Machine-learning estimates, not calculations

[estimated HSE06] monoclinic HfO2, nearest-neighbor pair of molybdenum in place of one hafnium atom and silver substituting for hafnium: fixed-charge binding energy (q = +2) = 0.24 eV
[estimated HSE06] zircon-type HfSiO4, nearest-neighbour pair of a single Nb atom replacing Si and P on the Si sublattice: association energy for Nb_Si(-1) + P_Si(+1) → Nb_Si–P_Si(0) = 0.59 eV